A fitted model's guesses for materials that may not exist:

Within ML-r2SCAN+rVV10, the (100) surface plane of orthorhombic lithium sulfide in Pnma, orthorhombic is found to have a valence band maximum below the vacuum level of 4.4 eV.